Task: estimate the ML-r2SCAN with HSE06 band edges result for CrB/AlGaAs₂(001) (remark: this method failed a lab check).
Answer: electron barrier 0.91 eV

Task: estimate the ML-r2SCAN with HSE06 band edges result for ZrGe on GaN(10-10) (remark: this method failed a lab check).
Answer: electron barrier 0.77 eV